| Formula | Space group | Case | Theory | Remark | ε(-/0) − Ev [eV] |
|---|---|---|---|---|---|
| NaP | P212121 | C on P's site | ML-DD-RSH-CAM | further charges may be stable | 1.04 |
| Cs6AlSb3 | P21/m | Sn on Sb's site | ML-r2SCAN+rVV10 with HSE06 band edges | further charges may be stable | 0.70 |
| CdAs2 | #96 | S-on-As substitution | ML-HSE | further charges may be stable | 1.31 |
| Sr2SnS4 | #40 | N-on-S substitution | ML-r2SCAN+rVV10 with HSE06 band edges | further charges may be stable | 1.44 |
| Mg2InPN4 | #31 | Li-on-Mg substitution | ML-DD-RSH-CAM | further charges may be stable | 1.36 |
| Ba2SrWO6 | #148 | K-on-Ba substitution | ML-DD-RSH-CAM | further charges may be stable | 1.98 |
| PrSbS3 | #11 | Sb on the S site | ML-HSE | further charges may be stable; 4f levels left out | 0.53 |
| LaGaO3 | #62 | Mn-on-Ga substitution | ML-r2SCAN with HSE06 band edges | further charges may be stable | 3.52 |
| HgCl2 | #72 | Li-on-Hg substitution | ML-r2SCAN+rVV10 with HSE06 band edges | further charges may be stable | 1.25 |
| CdInPSe | #160 | Mg-on-In substitution | ML-HSE | further charges may be stable | 0.03 |
| PbTiO4 | #14 | O self-interstitial | ML-r2SCAN with HSE06 band edges | further charges may be stable | 1.96 |
| Ca3AlN3 | P21/c | Be on Al's site | ML-HSE | further charges may be stable | 0.68 |
| MgBeSn2P4 | #82 | C-on-P substitution | ML-DD-RSH-CAM | further charges may be stable | 0.16 |
| MgCa7Se8 | F-43m | Ca on Se's site | ML-r2SCAN with HSE06 band edges | further charges may be stable | 3.56 |
| SnSe2 | #164 | B-on-Sn substitution | ML-r2SCAN+rVV10 with HSE06 band edges | further charges may be stable | 0.59 |
| KCa4(BO3)3 | #40 | N-on-O substitution | ML-r2SCAN with HSE06 band edges | further charges may be stable | 2.52 |